Approximate values from a learned model (not first-principles results):

MgSeAsP (#24), B-on-Se substitution by an ML model of the study of a defect (r2SCAN+rVV10, against HSE06's band edges) (remark: further charges may be stable) → E_f(defect) at E_F = (E_V + E_C)/2 for the most favorable chemical potentials 3.22 eV
monolayer BiOBr on VSe2 by ML-r2SCAN+rVV10 → work of adhesion W_adh for rigid separation 0.24 J/m²
Sr2CoBTeS2 (001) surface (#2) by ML-RPBE → energy of oxygen adsorption with the revised Perdew–Burke–Ernzerhof (RPBE) functional 0.85 eV
Im-3m Fe(100) on F-43m AlSb(110) by ML-r2SCAN+rVV10 with HSE06 band edges (remark: this method failed a lab check) → electron barrier height 1.01 eV
Cs2Ni2W3O12 (C2/m) by ML-r2SCAN+U+rVV10 → heat of formation -2.05 eV atom⁻¹
Re (0001)/Zr-terminated aluminium diboride-type ZrB2 (0001) by ML-r2SCAN+rVV10 (remark: this method failed a lab check) → work of separation (WoS) 4.98 J/m²
crystalline NbSrC2 on top of a-HfSiO4, with 2 interfacial O atoms per nm² by ML-DFT-r2SCAN (remark: a learned potential made the glass) → work of adhesion W_ad for rigid separation 2.26 J/m²
interface between V3Pt and AlP (001) by ML-DFT-r2SCAN → interface energy per unit area 1.00 J/m²
amorphous SiO2-La2O3-Ta2O5 (24.8 mol% La2O3 and 9.4 mol% Ta2O5, balance SiO2) by ML-DFT-r2SCAN (remark: a learned potential made the glass) → predicted E_g (with band tails) 4.31 eV
amorphous Ge0.38Ta0.34Y0.28OxNy (N/(N+O) = 0.29) by ML-DFT-r2SCAN (remark: a learned potential made the glass) → predicted E_g (with band tails) 2.92 eV
1L PbI2 supported on Sn (100) by ML-r2SCAN+rVV10 with HSE06 band edges (remark: this method failed a lab check) → electron barrier height -0.06 eV
ScSi2 (112) surface (#141) by ML-DFT-r2SCAN → vacuum work function 4.19 eV
P-3m1 SrMg2Sb2(10-11) on Pm-3m BaSnO3(110) by ML-r2SCAN+rVV10 (remark: this method failed a lab check) → work of interfacial separation 1.07 J/m²
ScBO3 (#167), F-on-O substitution by ML-r2SCAN with HSE06 band edges (remark: further charges may be stable) → (0/1+) defect level above the top of the valence band 5.48 eV
SnF3 (100) on a WO3 (001) substrate by ML-r2SCAN+rVV10 with HSE06 band edges → valence band step from WO3 to SnF3 0.54 eV
GaP–In0.5625Al0.25Ga0.1875P heterointerface (substrate: InAs0.625P0.375(001)) by ML-HSE06 + SOC (remark: this method failed a lab check) → conduction band step from GaP to In0.5625Al0.25Ga0.1875P 0.39 eV
AgTa0.25Nb0.75O3/KNbO3 on BaSnO3(001) by an ML model of a dielectric-dependent hybrid + SOC (remark: this method failed a lab check) → valence band step from KNbO3 to AgTa0.25Nb0.75O3 0.35 eV
PbGeS3 (#62), evaluated at temperature T = 300 K by ML-r2SCAN+rVV10 → lattice thermal conductivity κ_l in the absence of isotopic disorder 1.35 W m⁻¹ K⁻¹
Cr3Re7O19 (#6) by ML-DFT-r2SCAN → predicted electronic band gap 0.00 eV
amorphous B2O3-Na2O (44 mol% Na2O, balance B2O3) by ML-DFT-r2SCAN (remark: a learned potential made the glass) → low-frequency dielectric constant 5.72
Sr3CaMg3Mn9Si6 (#2) by ML-DFT-r2SCAN → bare plasma frequency ω_pl 1.22 eV
Li2SiTeO6 (#146) by ML-DFT-r2SCAN → electron band mass 0.68 mₑ
InGeS3 (#148), evaluated at temperature T = 300 K by ML-r2SCAN+rVV10 → lattice thermal conductivity κ_l in the absence of isotopic disorder 5.6 W m⁻¹ K⁻¹
PdGa on ZnTe(110) by ML-DFT-r2SCAN → interface energy per unit area 0.99 J/m²
LaNiBi6 (#123) by ML-DFT-r2SCAN → modulus of rigidity (G) 11.0 GPa
Sr2InRuO6 (#14) by ML-r2SCAN and HSE06 → static relative permittivity 20.0
CuBO2 (#122) by ML-r2SCANh → high-frequency dielectric constant ε_∞ 3.95
Ta9Nb2 (203) surface (#12) by ML-DFT-PBEsol → surface formation energy 2.64 J/m²
Sb(0001) on Ti-ended Ti2SC(0001) (211 MAX structure) by ML-r2SCAN+rVV10 (remark: this method failed a lab check) → work of separation (WoS) 2.19 J/m²
HfTaB2 (R-3m), (0001) surface by ML-RPBE → RPBE E_ad(OOH) 1.75 eV
Ca3(AsO4)2 (C2/m) by ML-DFT-r2SCAN → heat of formation -2.46 eV atom⁻¹
InAsS (#198) by ML-DFT-r2SCAN → modulus of rigidity (G) 28.7 GPa